Rough figures, taken from calculations and perturbed at random.

Q: What is the approximate r2SCAN (VASP, relaxed) dopant segregation energy referenced to the bulk for Ga for Ge in plane 5 (site 3, with 1 Ge and 3 Si as neighbours) at a contact of amorphous Ti0.33(Si,Ge)0.67 on Si0.5Ge0.5, sample 4? A: -0.32 eV.
The approximate r²SCAN E_rel (lowest found at r = 4.93 Å, q = 0, zero at the nearest pair) for a nitrogen–fluorine defect pair (N_O–F_O) in rhombohedral lanthanum aluminate is about 0.08 eV.
With exchange and correlation described by approximate HSE, the association energy for Ga_Zr⁻¹ + Ti_Zr⁻² ⇌ (Ga_Zr–Ti_Zr)⁻³ (> 0 is attractive) for a titanium–gallium defect pair (Ti_Zr–Ga_Zr) in monoclinic zirconia is about -0.46 eV.
Approximate HSE association energy for Al_Sc⁰ + V_Sc⁺² ⇌ (Al_Sc–V_Sc)⁺² (> 0 is attractive) for a vacancy–aluminum defect pair (V_Sc–Al_Sc) in cubic scandium oxide (remark: the host may rearrange around Al_Sc–v_Sc(+2); the host may rearrange around v_Sc(+2); a lower state of v_Sc(+2) may be missing): about 0.4 eV.
[approximate r2SCAN (VASP, on a learned potential's structure, cutoff ev: 450, mesh ang: 32, semicore: True)] The segregation energy per defect for the Mo Σ5(310) STGB with S_Mo at the loose site is about -2.46 eV.
Note on diffusion of interstitial bromine in zircon-type hafnium silicate (I4_1/amd, 1+ charge state): energy barrier for migration along [0 0 1] with approximate HSE is 0.27 eV.
In this work, the ΔE_seg (bulk Si → interface) for the Si/Si0.75Ge0.25(001) heterostructure with Al replacing an interfacial Ge or Si atom (1.66×10¹⁴ atoms/cm²) (remark: the alloy is an ordered stand-in) at the approximate HSE level is about -0.12 eV.
Evaluating the segregation energy E_seg from the Si0.25Ge0.75 interior for Ga in place of Ge or Si at the interface of Ge on Si0.25Ge0.75(001) (1.59×10¹⁴ per cm²) (remark: the alloy is an ordered stand-in) with approximate HSE gives about -0.03 eV.
Method: approximate HSE; property: association energy for Fermi level in the middle of the gap (> 0 is attractive); structure: a vacancy–silicon defect pair (V_N–Si_N) in β-silicon nitride; value: about 1.89 eV.
The predicted segregation energy E_seg from the GaAs interior for N replacing As or P at the interface of In0.5Ga0.5P grown on GaAs(001) (0.78×10¹⁴ atoms/cm²), using approximate r²SCAN, is about -0.2 eV.
For interstitial F at the AlN/GaN(0001) interface (2.85×10¹⁴ atoms/cm²), the approximate HSE segregation energy E_seg from the GaN interior is -0.49 eV.
Our approximate r²SCAN estimate of the ΔEm for 3D migration for diffusion of interstitial gold in magnesium oxide (MgO) (1- charge state) is about 0.69 eV.
